Estimates, from a fitted model

For each compound: ML-estimated Debye temperature Θ_D [kelvins]; ML-estimated formation enthalpy [eV per atom]
O5SiB2: 748, -2.9
BiTlSb2S6: 182, -0.31
Si4Rh (No. 142): 513, -0.32
TaS0.21Te1.79 (P-3m1): 164, -0.51
AgTe2Au2: 130, -0.06
CeNi2GeMoP3: 393, -0.8
Bi6V6Er: 222, -0.18
YRh2.76Ni0.24C0.444: 323, -0.62